* film of Al₃Sc(111) on orthorhombic perovskite-structured SrHfO₃(001): ML-r2SCAN+rVV10 (remark: this method failed a lab check) work of separation 1.37 J/m^2
* film of Be(0001) on lithium niobate-structured LiTaO₃(112̄0): ML-r2SCAN+rVV10 (remark: this method failed a lab check) work of separation 1.32 J/m^2
* film of Ni(001) on ilmenite-structured ZnTiO₃(101̄4): ML-r2SCAN+rVV10 (remark: this method failed a lab check) work of separation 1.70 J/m^2
* Re(0001) on Mg-ended KMgF3(001) (cubic perovskite structure): ML-r2SCAN+rVV10 (remark: this method failed a lab check) work of separation 0.55 J/m^2
* Pd(001) on Ta-ended Ta2B(001) (CuAl2 structure): ML-r2SCAN+rVV10 (remark: this method failed a lab check) work of separation 5.69 J/m^2
* film of Ru(0001) on C49-structured HfSi₂(101): ML-r2SCAN+rVV10 (remark: this method failed a lab check) work of separation 4.41 J/m^2
* Sr(111) on Si3N4(10−10) (β-silicon nitride structure): ML-r2SCAN+rVV10 (remark: this method failed a lab check) work of separation 2.42 J/m^2
* film of Cr(110) on Mo-terminated rhombohedral MoB2-structured MoB₂(0001): ML-r2SCAN+rVV10 (remark: this method failed a lab check) work of separation 4.89 J/m^2
* film of Zn(0001) on Al₂O₃(0001) (corundum type): ML-r2SCAN+rVV10 (remark: this method failed a lab check) work of separation 0.78 J/m^2
* film of Re(0001) on SiO₂(001) (α-cristobalite type): ML-r2SCAN+rVV10 (remark: this method failed a lab check) work of separation 2.30 J/m^2
* film of CoAl(110) on B-terminated aluminium diboride-structured TiB₂(0001): ML-r2SCAN+rVV10 (remark: this method failed a lab check) work of separation 4.61 J/m^2
* film of Pt(111) on antifluorite-structured Na₂O(110): ML-r2SCAN+rVV10 (remark: this method failed a lab check) work of separation 1.37 J/m^2
* film of Bi(0001) on Ti-terminated orthorhombic perovskite-structured CaTiO₃(010): ML-r2SCAN+rVV10 (remark: this method failed a lab check) work of separation 0.42 J/m^2
* Pd(001) on RuB2(110) (ruthenium diboride structure): ML-r2SCAN+rVV10 (remark: this method failed a lab check) work of separation 4.21 J/m^2
* film of CuZn(110) on β-YF3-structured YF₃(001): ML-r2SCAN+rVV10 (remark: this method failed a lab check) work of separation 0.56 J/m^2
* film of Nb(110) on calcite-structured MgCO₃(101̄4): ML-r2SCAN+rVV10 (remark: this method failed a lab check) work of separation 0.79 J/m^2